Estimates from a network trained on simulations for real and hypothetical materials (not simulated directly)

Crystal & Space group & Theory & Remark & Result \\
\hline
Rb3Br7F4 & Fd-3m & ML-r2SCAN+rVV10 & - & electron effective mass 0.84 m_e \\
YRh5/AlGaN2 (10-10) stack & - & ML-DFT (r2SCAN) & - & interface energy per unit area 0.60 J m-2 \\
tetragonal Bi2OS2 (001)/cubic InSb (100), lattice match 2 & - & ML-r2SCAN+rVV10 & this method failed a lab check & interfacial work of separation 0.38 J m-2 \\
CuScTi2N4 (01-14) surface & P-3m1 & ML-DFT (r2SCAN) & - & ionization potential (IP) 4.33 eV \\